Estimates for ideal, clean interfaces

* pyrochlore-type lanthanum zirconate (110)/rhombohedral RbSmO2(10-14) stack: ML-estimated r2SCAN+rVV10 interface separation energy 0.79 J m-2
* monoclinic zirconium tritelluride (001)/monoclinic Ba2ZnO3(001) stack: ML-estimated r2SCAN+rVV10 (remark: this method failed a lab check: work of separation) interface separation energy 0.46 J m-2
* cubic TiIr3(111)/tetragonal iron platinum (101) stack: ML-estimated r2SCAN+rVV10 interface separation energy 4.87 J m-2
* orthorhombic Hf3AlN(001)/rhombohedral Bi2Te2Se(0001) stack: ML-estimated r2SCAN+rVV10 (remark: this method failed a lab check: work of separation) interface separation energy 1.71 J m-2
* cubic ruthenium aluminide (110)/pyrite-type palladium diarsenide (110) stack: ML-estimated r2SCAN+rVV10 interface separation energy 2.85 J m-2
* orthorhombic germanium monosulfide (100)/cubic rubidium hydride (110) stack: ML-estimated r2SCAN+rVV10 interface separation energy 0.52 J m-2
* Ti(0001) on NbN(001) (rock salt structure): ML-estimated r2SCAN+rVV10 (remark: this method has passed no lab check, and failed one on pairs that react) work of interfacial separation per unit area 3.61 J m-2
* rock-salt ThGe(100)/orthorhombic GaO2H(100) stack: ML-estimated r2SCAN+rVV10 (remark: this method failed a lab check: work of separation) interface separation energy 0.75 J m-2
* Pm-3m LaMg(110) on P63/mmc Ti(10-11): ML-estimated r2SCAN+rVV10 interface separation energy 2.48 J m-2
* face-centered cubic aluminum(100)/cubic magnesium ditelluride (100) stack: ML-estimated r2SCAN+rVV10 (remark: this method failed a lab check: work of separation) interface separation energy 0.59 J m-2
* Fm-3m ScS(100) on Cmcm HfGe2(010): ML-estimated r2SCAN+rVV10 interface separation energy 2.49 J m-2
* monoclinic zirconium triselenide (001)/tetragonal copper aluminum diselenide (110) stack: ML-estimated r2SCAN+rVV10 interface separation energy 0.39 J m-2
* Cd(0001) on ScN(001) (rock salt structure): ML-estimated r2SCAN+rVV10 (remark: this method failed its lab check) work of interfacial separation per unit area 0.74 J m-2
* rhombohedral molybdenum diboride (01-12)/rhombohedral strontium nitride iodide (0001) stack: ML-estimated r2SCAN+rVV10 (remark: this method failed a lab check: work of separation) interface separation energy 0.64 J m-2
* half-Heusler HoNiSb(110)/rhombohedral copper indium oxide (01-12) stack: ML-estimated r2SCAN+rVV10 interface separation energy 1.87 J m-2
* cubic ScPt3(100)/monoclinic tantalum oxynitride (111) stack: ML-estimated r2SCAN+rVV10 (remark: this method failed a lab check: work of separation) interface separation energy 2.24 J m-2
* cubic LaRu2(110)/tetragonal Ga2AsP(100) [zincblende (110)] stack: ML-estimated r2SCAN+rVV10 (remark: this method failed a lab check: work of separation) interface separation energy 2.62 J m-2
* 3C-Ag(100)/orthorhombic germanium monosulfide (100) stack: ML-estimated r2SCAN+rVV10 (remark: this method failed a lab check: work of separation) interface separation energy 0.97 J m-2
* cubic SrTl(100)/silicon carbide (100) (F-43m) stack: ML-estimated r2SCAN+rVV10 (remark: this method failed a lab check: work of separation) interface separation energy 3.27 J m-2
* hexagonal Ta2AlC(0001)/cubic LaPb3(100) stack: ML-estimated r2SCAN+rVV10 interface separation energy 2.81 J m-2
* cubic calcium oxide (100)/rhombohedral lithium cobalt oxide (0001) stack: ML-estimated r2SCAN+rVV10 interface separation energy 1.51 J m-2
* β-Co(100)/monoclinic tantalum diantimonide (20-1) stack: ML-estimated r2SCAN+rVV10 interface separation energy 2.54 J m-2
* tetragonal iron platinum (001)/cubic praseodymium dihydride (111) stack: ML-estimated r2SCAN+rVV10 interface separation energy 3.25 J m-2
* hexagonal ruthenium(10-10)/orthorhombic silicon disulfide (010) stack: ML-estimated r2SCAN+rVV10 (remark: this method failed a lab check: work of separation) interface separation energy 1.98 J m-2
* loellingite iron diarsenide (010)/rhombohedral gallium oxide (0001) stack: ML-estimated r2SCAN+rVV10 interface separation energy 0.51 J m-2
* Pm-3m ScPt3(111) on P-62m TaN(11-20): ML-estimated r2SCAN+rVV10 interface separation energy 2.32 J m-2
* Fd-3m MgCu2(100) on P6/mmm YGa2(0001): ML-estimated r2SCAN+rVV10 interface separation energy 2.36 J m-2
* hexagonal zirconium(0001)/tetragonal Bi2OS2(001) stack: ML-estimated r2SCAN+rVV10 (remark: this method failed a lab check: work of separation) interface separation energy 3.3 J m-2
* body-centered cubic vanadium(111)/hexagonal zirconium(0001) stack: ML-estimated r2SCAN+rVV10 interface separation energy 3.98 J m-2
* In(101) on Sn-ended Ti2SnC(0001) (211 MAX structure): ML-estimated r2SCAN+rVV10 (remark: this method has passed no lab check, and failed one on pairs that react) work of interfacial separation per unit area 1.36 J m-2
* orthorhombic Ru2Si(010)/cubic SrN2O6(110) stack: ML-estimated r2SCAN+rVV10 (remark: this method failed a lab check: work of separation) interface separation energy 0.9 J m-2
* P63/mmc Ta3AlC2(0001) on I4/mcm Hf2Ge(101): ML-estimated r2SCAN+rVV10 interface separation energy 4.24 J m-2